Machine-learning estimates, not calculations

Pnnm CrB4(101) on P42/nmc ZrO2(001) / estimated r2SCAN+rVV10 (remark: this method failed a lab check: work of separation) / work per unit area to separate the interface into two free surfaces: 1.45 J/m^2
C2/m In2Ge2O7(110) on P-3m1 Pr2O2S(01-11) / estimated r2SCAN+rVV10 / work per unit area to separate the interface into two free surfaces: 1.2 J/m^2
Ga2AsP (100) [zincblende (110)] covered by Pd3Sn (110) / estimated r2SCAN+rVV10 (remark: this method failed a lab check: work of separation) / work per unit area to separate the interface into two free surfaces: 2.23 J/m^2
BaCu2S2 (100) covered by BaPd (111) / estimated r2SCAN+rVV10 (remark: this method failed a lab check: work of separation) / work per unit area to separate the interface into two free surfaces: 1.84 J/m^2
Cu2ZnSnS4 (100) covered by RbLaO2 (10-14) / estimated r2SCAN+rVV10 / work per unit area to separate the interface into two free surfaces: 0.68 J/m^2
CuGaSe2 (110) covered by Ta (100) / estimated r2SCAN+rVV10 (remark: this method failed a lab check: work of separation) / work per unit area to separate the interface into two free surfaces: 2.92 J/m^2
P6/mmm NbB2(0001) on Im-3m Li(111) / estimated r2SCAN+rVV10 / work per unit area to separate the interface into two free surfaces: 3.46 J/m^2
Au(111) on Mg-ended MgB2(0001) (aluminium diboride structure) / estimated r2SCAN+rVV10 (remark: this method has passed no lab check, and failed one on pairs that react) / reversible work per unit area to separate the interface into two free surfaces: 3.03 J/m^2
Si2N2O (110) covered by Ti5Si3 (10-10) / estimated r2SCAN+rVV10 (remark: this method failed a lab check: work of separation) / work per unit area to separate the interface into two free surfaces: 2.9 J/m^2
Ag2SO4 (111) covered by Nb3Se4 (11-20) / estimated r2SCAN+rVV10 (remark: this method failed a lab check: work of separation) / work per unit area to separate the interface into two free surfaces: 0.67 J/m^2
Im-3m Li(110) on Pca21 HfO2(100) / estimated r2SCAN+rVV10 (remark: this method failed a lab check: work of separation) / work per unit area to separate the interface into two free surfaces: 1.43 J/m^2
hexagonal Co (0001) covered by CuAl2 (211) / estimated r2SCAN+rVV10 / work per unit area to separate the interface into two free surfaces: 3.69 J/m^2